- K6EuBr8 in Fm-3m, cubic: ML-r²SCAN+rVV10 estimated band gap 1.21 eV